# Properties predicted by machine learning for real and hypothetical materials (not first-principles results)

When amorphous (SiO2)0.62(SrO)0.33(MgO)0.05 is calculated with an ML model of a learned potential, the mass density ρ_m is 3.13 g/cc.

When amorphous As22Se78 (at.%) is calculated with an ML model of a learned potential, the mass density ρ_m is 4.18 g/cc.

We ran an ML model of a learned potential on amorphous Si20As31Te44S5 (at.%) and found that its mass density ρ_m is 4.43 g/cc.

When amorphous La0.55Si0.45O0.86N0.57 is calculated with an ML model of a learned potential, the mass density ρ_m is 5.07 g/cc.

When amorphous Ge35Sb15Te12S38 (at.%) is calculated with an ML model of a learned potential, the mass density ρ_m is 4.27 g/cc.

We ran an ML model of a learned potential on amorphous SiO2–MgO–Al2O3 (82.5 mol% SiO2, 14.4 mol% MgO, 3.1 mol% Al2O3) and found that its mass density ρ_m is 2.28 g/cc.

We ran an ML model of a learned potential on amorphous Sr39Al31Si30 oxide and found that its mass density ρ_m is 3.41 g/cc.

We ran an ML model of a learned potential on amorphous Si0.64Ta0.19Al0.17O1.16N0.57 and found that its mass density ρ_m is 3.81 g/cc.

When amorphous Al43Si41Y16 oxide is calculated with an ML model of a learned potential, the mass density ρ_m is 2.98 g/cc.

When amorphous (Al2O3)0.46(Ta2O5)0.3(Y2O3)0.24 is calculated with an ML model of a learned potential, the mass density ρ_m is 5.39 g/cc.

We ran an ML model of a learned potential on amorphous S75Ge25 and found that its mass density ρ_m is 2.27 g/cc.

When amorphous Si65Al22Y13 oxide is calculated with an ML model of a learned potential, the mass density ρ_m is 2.67 g/cc.

When amorphous Au55Mg39Ta6 oxynitride with 30% N is calculated with an ML model of a learned potential, the mass density ρ_m is 5.09 g/cc.

When amorphous Si0.53Mg0.47O0.9N0.42 is calculated with an ML model of a learned potential, the mass density ρ_m is 2.77 g/cc.

We ran an ML model of a learned potential on amorphous Te32Ga13Se55 and found that its mass density ρ_m is 4.92 g/cc.

We ran an ML model of a learned potential on amorphous Si87Fe13 oxynitride with 36% N and found that its mass density ρ_m is 2.76 g/cc.

When amorphous Si5As51Sb11S33 (at.%) is calculated with an ML model of a learned potential, the mass density ρ_m is 3.81 g/cc.

We ran an ML model of a learned potential on amorphous Se56Ti44 oxide and found that its mass density ρ_m is 3.89 g/cc.

When amorphous (SiO2)0.71(MgO)0.2(SrO)0.09 is calculated with an ML model of a learned potential, the mass density ρ_m is 2.56 g/cc.

When amorphous Al45Si42La13 oxynitride with 40% N is calculated with an ML model of a learned potential, the mass density ρ_m is 3.51 g/cc.

We ran an ML model of a learned potential on amorphous Si14As8Se78 and found that its mass density ρ_m is 3.68 g/cc.

We ran an ML model of a learned potential on amorphous (La2O3)0.56(Al2O3)0.275(HfO2)0.165 and found that its mass density ρ_m is 5.43 g/cc.

We ran an ML model of a learned potential on amorphous As16Se84 and found that its mass density ρ_m is 4.14 g/cc.

We ran an ML model of a learned potential on amorphous Ge43Si13Se44 (at.%) and found that its mass density ρ_m is 4.25 g/cc.

We ran an ML model of a learned potential on amorphous (La2O3)0.51(Sc2O3)0.26(Ta2O5)0.23 and found that its mass density ρ_m is 6.07 g/cc.

When amorphous Mg72Si19Al9 oxide is calculated with an ML model of a learned potential, the mass density ρ_m is 2.85 g/cc.

When amorphous As24Ge13Ga13Te43Se7 is calculated with an ML model of a learned potential, the mass density ρ_m is 5.10 g/cc.

We ran an ML model of a learned potential on amorphous Ge26Te50Se24 and found that its mass density ρ_m is 4.90 g/cc.

We ran an ML model of a learned potential on amorphous (La2O3)0.569(TeO2)0.374(Nb2O5)0.057 and found that its mass density ρ_m is 5.66 g/cc.

When amorphous (Al2O3)0.439(MgO)0.273(SiO2)0.216(TiO2)0.072 is calculated with an ML model of a learned potential, the mass density ρ_m is 2.81 g/cc.

We ran an ML model of a learned potential on amorphous Ge19Sb23Te5Se53 (at.%) and found that its mass density ρ_m is 4.84 g/cc.

We ran an ML model of a learned potential on amorphous Si56La30Mg14 oxide and found that its mass density ρ_m is 3.78 g/cc.